A fitted model's guesses for real and hypothetical materials (not simulated directly).

Formula  Symmetry  Case  Theory  Remark  Result
Hf4SiC2S  R-3m, No. 166  -  ML-r²SCAN  -  elastic modulus c44 138.4 GPa
BaAg2Te2Se6  P-1  -  ML-r2SCAN+SOC  -  SOC-corrected r2SCAN band gap 0.65 eV
Hf3N2  R-3c, No. 167  -  ML-r²SCAN  -  ωp,max 3.66 eV
HoZn3  P6_3/mmc, No. 194  -  ML-r²SCAN  -  ε″ (interband, 1 eV) 44.1
LaRhPtGe2  P4/nmm  -  ML-r²SCAN  -  universal elastic anisotropy index 0.140
ordered InAs0.75P0.25  Pmm2, No. 25  Sn atom occupying an In lattice site  ML-r2SCAN+rVV10 with HSE06 band edges  further charges may be stable  Ec − ε(1+/0) 0.00 eV
Li8H24F6P2Tc  Imm2, No. 44  -  ML-r2SCAN+rVV10 shifted to the HSE06 gap  -  threshold energy for direct absorption of 10 per micrometer 5.62 eV
K2Ca2Al7P3N14  P-1, No. 2  -  ML-r²SCAN  -  elastic modulus c13 71 GPa